formula & symmetry & functional & remark & result \\
\hline
Ti$_{19}$Cu$_2$Sb$_3$Ir$_6$Pt$_2$ & P-4m2, tetragonal & ML-DFT (r2SCAN) & - & colour CIELAB (L*) 78.2 \\
K(110)/BaO-terminated BaTiO$_3$(001) interface & - & ML-r2SCAN+rVV10 & this method failed a lab check & work of adhesion (at most twice the metal's surface energy) 0.245 J/m² \\